Wherever a method is named below, the value is a machine-learned estimate of what it would give, not a calculation or measurement. Some random noise has been added.

The ML-predicted r2SCAN prediction for the segregation energy per dopant atom of one chlorine atom in an interstitial position at the interface of TiCu2Al (relaxed from COD 1541231) on Si(110) (remark: an idealized interface) is -2.0 eV.
For a dopant-vacancy complex of composition SNV in silicon, the total binding energy (fully separated minus clustered, neutral charge states throughout) at the ML-predicted HSE06 level of theory is about 5.6 eV.
For the Eb (energy released on pairing) for neutral defects of a N vacancy defect next to a substitutional Pd impurity at the B site in h-boron nitride (No. 194), ML-predicted HSE06 yields 5.1 eV.
For reference, the ML-predicted r2SCAN interfacial dopant segregation energy for a single copper interstitial at the interface that Si(111) forms with V4As3 (remark: an idealized interface) is -0.7 eV.
For reference, the ML-predicted HSE06 binding energy (positive if they attract) (between neutral defects) for an interstitial vanadium atom complexed with a P substitutional on S in tungstenite (WS$_2$) (P6$_3$/mmc, hexagonal) is 2.06 eV.
The pairing energy (neutral pair from neutral constituents, > 0 is attractive) for Fe on Mg's site next to interstitial Zr in MgO (Fm-3m), according to ML-predicted HSE06, is 5.8 eV.
What does ML-predicted HSE06 give for the interstitial binding energy (relative to the existing neutral cluster and a distant neutral interstitial, positive if bound) of the manganese interstitial added to a vacancy decorated with one In on adjacent substitutional sites in diamond cubic Si (Fd-3m)? about 2.41 eV.
Method: ML-predicted HSE06; property: pair binding energy (neutral defects, isolated defects minus complex); structure: a defect pair of substitutional Ca on the Si site and substitutional Br on the O site in zircon-type ZrSiO4; value: 7.2 eV.
